ML estimates for materials that may not exist (not first-principles results)

Hf4AlAg3Bi4C6 (space group P4/m); ML-r2SCAN; elastic constant (C11) 209 GPa
ScRhGa2 (space group Cmcm); ML-r2SCAN; elastic constant (C11) 170 GPa
Ba4YCuRe2O12 (space group P4/mmm); ML-r2SCAN; elastic constant (C11) 234 GPa
C14H28Ag2O20 (space group P-1); ML-r2SCAN+rVV10; elastic constant (C11) 36 GPa